Formula  Functional  Unrelaxed work of adhesion [J/m²]
Ga(010)/BiOI monolayer  ML-r2SCAN+rVV10  0.3